| formula | space group | system | method | heat of solution from its element [eV] |
|---|---|---|---|---|
| titanium | P63/mmc, hexagonal | single sulfur impurity atom | ML-r2SCAN meta-GGA | -1.33 |